These calculated values have been blurred a little, so none is exact.

If you need the conduction band offset (Mg$_3$NF$_3$ relative to CsHgF$_3$) for Pm-3m Mg3NF3(100) on Pm-3m CsHgF3(100), approximate r²SCAN+rVV10 with HSE06 band edges gives 4.06 eV.
Modelling a Σ5(310) grain boundary in Mo with S for its roomy atom, in a 2-fold cell with approximate r²SCAN, one finds that the per-defect segregation energy is about -1.58 eV.
Evaluating the valence band offset (SnO relative to ScOBr) for monolayer ScOBr stacked on monolayer SnO (remark: this method failed a lab check: barrier for holes) with approximate r²SCAN+rVV10 with HSE06 band edges gives 2.1 eV.
Estimated per-defect segregation energy for a Σ17(530) grain boundary in Cu with O in hole 1 (approximate r²SCAN (VASP, on a learned potential's structure, cutoff ev: 450, mesh ang: 32)): about -0.8 eV.
[approximate r²SCAN+rVV10 with HSE06 band edges] The conduction band offset (Ag$_2$GeO$_3$ relative to Si$_2$N$_2$O) for a film of orthorhombic Ag$_2$GeO$_3$ (010) on orthorhombic Si$_2$N$_2$O (110) is about -4.0 eV.
The table lists the approximate r²SCAN with HSE06 band edges n-type SBH for HfNi$_2$Si$_2$/β-Ga$_2$O$_3$ (001) (remark: this method failed its lab check) as 0.02 eV.
If you need the vacancy formation energy for $\mathrm{v_{W}}$-mediated $\mathrm{Co_{W}}$ diffusion in W (wolfram), approximate r²SCAN gives about 3.75 eV.
Turning to Mg replacing Si adjacent to C replacing N in beta-trisilicon tetranitride (P6$_3$/m) (remark: C_N–Mg_Si(+3) can rearrange into a lower defect; C_N–Mg_Si can rearrange into a lower defect), the approximate HSE (+2/+3) thermodynamic transition level below the conduction band edge amounts to about 6.06 eV.
Method: approximate HSE; property: binding energy E$_b$ for neutral pair from neutral constituents (> 0 is attractive); structure: C replacing N adjacent to Al replacing Si in beta-trisilicon tetranitride (P6$_3$/m); value: about 1.4 eV.
Next is C on O's site next to La on Zr's site in HfZrO4 (Pc, an ordered alloy), where approximate HSE puts the binding energy E$_b$ for $\mathrm{C_{O}}$ (q = +2) + $\mathrm{La_{Zr}}$ (q = -1) -> ($\mathrm{C_{O}}$–$\mathrm{La_{Zr}}$) (q = +1) (> 0 is attractive) at about 0.78 eV.
